However they are worded, all statements below give machine-learned estimates of the named method's results, not calculations or measurements. Some random noise has been added.

In the surrogate HSE06 description of Fe_La–Pt_i in rhombohedral lanthanum aluminate (R-3c), the binding energy of the complex for neutral defects (positive if bound) is 3.4 eV.
For the complex formed by a bismuth-on-zinc substitution and a silicon-on-oxygen substitution in B4 zinc oxide, the surrogate HSE06 binding energy (positive if they attract) (between neutral defects) is 2.0 eV.
Q: What is the surrogate HSE06 E_bind (neutral pair from neutral constituents, positive means attraction) for Cl on P's site next to N on P's site in zinc-blende GaP (F-43m)? A: 0.8 eV.
According to surrogate HSE06, the E_bind for neutral pair from neutral constituents (positive if bound) for the Zn_i–Co_Ga complex in cubic GaAs equals about 1.3 eV.
Within the surrogate HSE06 approximation, the binding energy Eb (positive means attraction) for neutral defects for the Co_Ga-Ti_Ga associate in GaAs (gallium monoarsenide) takes the value about 0.3 eV.
The complex binding energy for neutral defects (> 0 is attractive) obtained with surrogate HSE06 for Zrᵢ–Liᵢ in carbon (Fd3̄m, #227) is about 4.24 eV.
Within the surrogate HSE06 approximation, the E<sub>b</sub> (> 0 is attractive) for neutral pair from neutral constituents for the Ta–Mo complex (Ta<sub>i</sub>–Mo<sub>La</sub>) in rhombohedral lanthanum aluminate (R-3c) takes the value 6.4 eV.
We consider Cd on Ga's site next to interstitial Ti in zinc-blende GaP (F-43m), for which the surrogate HSE06 association energy for neutral pair from neutral constituents (> 0 is attractive) is 2.4 eV.
Going by surrogate HSE06, the binding energy (positive if they attract) (between neutral defects) for a tantalum-on-cadmium substitution complexed with a missing tellurium atom in cadmium telluride CdTe should be about 0.7 eV.
